Approximate values: calculated results with some random noise added.

Estimated transition level below conduction band (-1/-2) for a boron–nitrogen divacancy in c-boron nitride (approximate HSE06): about 2.89 eV.
We report the approximate HSE06 transition level below conduction band (+8/+6) for a nitrogen atom occupying an oxygen lattice site complexed with a tantalum atom occupying a zirconium lattice site in monoclinic zirconia (remark: N_O–Ta_Zr(+8) may not be converged; N_O–Ta_Zr(+6) may not be converged) as about 5.46 eV.
For a hafnium atom occupying an indium lattice site complexed with a vacancy on the zinc sublattice in IGZO (#10, an ordered alloy) (remark: the host may rearrange around Hf_In–v_Zn(+2); a lower state of Hf_In–v_Zn(+2) may be missing; the host may rearrange around Hf_In–v_Zn(+1)), the approximate HSE06 transition level below conduction band (+2/+1) is about 2.68 eV.
The transition level below conduction band (+1/0) that approximate HSE06 assigns to a selenium–zinc divacancy in zinc selenide is 1.69 eV.
For the transition level below conduction band (+1/0) for a carbon atom occupying an oxygen lattice site complexed with a fluorine atom occupying an oxygen lattice site in sapphire (alumina), the approximate HSE06 value is about 4.86 eV.
Applied to a carbon atom occupying an oxygen lattice site complexed with a vacancy on the oxygen sublattice in HZO (#7, an ordered alloy), approximate HSE06 gives the transition level below conduction band (0/-2) as 1.3 eV.
Using approximate HSE06, we find that the transition level below conduction band (0/-1) for a chlorine atom occupying a carbon lattice site complexed with nitrogen in an interstitial position in 4H-silicon carbide is about 0.0 eV.
Method: approximate PBE0; property: transition level below conduction band (0/-1); structure: F on O's site next to F on O's site in monoclinic ZrO2 (P21/c) (remark: at or just beyond a band edge in HSE06); value: 0.74 eV.
Within the approximate HSE06 approximation, the transition level below conduction band (+4/+3) for N on O's site next to N on O's site in cubic Sc2O3 (Ia-3) (remark: the host may rearrange around N_O–N_O(+4)) takes the value about 4.82 eV.
Approximate HSE06 | a carbon atom occupying an oxygen lattice site complexed with a titanium atom occupying an aluminum lattice site in alpha-alumina | transition level below conduction band (-1/-2) | about 1.50 eV
For a boron atom occupying a magnesium lattice site complexed with a vacancy on the magnesium sublattice in magnesium oxide, the transition level below conduction band (+1/0) at the approximate HSE06 level of theory is 6.08 eV.
Approximate HSE06 puts the transition level below conduction band (+1/0) for Cl on O's site next to a vacancy of Al in α-Al2O3 (R-3c) (remark: Cl_O–v_Al can rearrange into a lower defect) at about 6.7 eV.
At the approximate HSE06 level, the transition level below conduction band (-5/-6) for a scandium atom occupying a hafnium lattice site complexed with a tantalum atom occupying a hafnium lattice site in ferroelectric orthorhombic hafnium oxide (remark: some electrons of Sc_Hf–Ta_Hf(-5) may be the host's own; Sc_Hf–Ta_Hf(-5) may not be converged; some electrons of Sc_Hf–Ta_Hf(-6) may be the host's own; Sc_Hf–Ta_Hf(-6) may not be converged) is about 0.3 eV.
